Estimates, from a fitted model

Columns: ML-estimated energy gap [electron volts]; ML-estimated Debye temperature [K]; ML-estimated low-frequency dielectric constant
Rb₂ZnSnSe₃S: 2.4, 171, 8
ZnMo₀.₁₂W₀.₈₈O₄: 3.5, 367, 16
Ca₀.₅Sr₀.₅Al₂Si₂O₈: 7.1, 580, 7.2
Ta0.17Hf0.5N0.5O1.83: 3.1, 352, 20
K₂Pd₀.₃₁Cd₀.₆₉Cl₄: 2.4, 200, 6.0
InSb₀.₁₅As₀.₈₅: 0.25, 238, 16
Ga₂CdO₂.₄Se₁.₆: 2.6, 275, 9
Ba₂Se₅CrSb: 1.0, 196, 24
Hg₄S₃Se₈Sn₃Tl₄: 1.5, 131, 26
K3GaP2: 1.5, 233, 10
NaSb(AsS₃)₂: 2.0, 203, 21
Cd₀.₉₆Mg₀.₀₄Te: 1.6, 159, 10
Sb5VO10: 2.4, 282, 26
Sb₁.₉P₀.₁O₃: 3.4, 253, 17
LaSe₀.₂S₁.₈: 2.3, 293, 17
EuIr₃.₈₄Co₀.₁₆In₂Ge₄: 0.23, 270, 32
GdCu3Te0.06S2.94: 1.6, 278, 16
KCl₀.₆₃Br₀.₃₇: 7.6, 204, 4.8
AlIn₃O₆: 3.6, 486, 11
AlS₄SbSn: 1.8, 233, 22
Zn₃Cr₆Co₂SiS₁₆: 1.2, 367, 12
BaCsGaS3: 3.7, 184, 9
SnSrS3: 1.7, 286, 17
Rb₂In₂SiS₆: 3.2, 201, 9
Ca7As6H4O24: 5.1, 422, 9
Rb₂VCu₀.₉₄Ag₀.₀₆S₄: 1.8, 203, 7.9
Sr₁₃Er₈Zn₄Pt₄O₃₇: 2.9, 381, 16
P0.7Zn0.3: 1.9, 404, 10
Cu₁.₉₂Zn₀.₉₈Ge₀.₁₈Sn₀.₈₅S₀.₄Se₃.₆: 1.1, 254, 13
Ho2Zn3CdAg2S8: 2.3, 250, 12
MnAlPO₅: 5.5, 536, 7.2
Sc₂Ge₂O₇: 5.6, 564, 11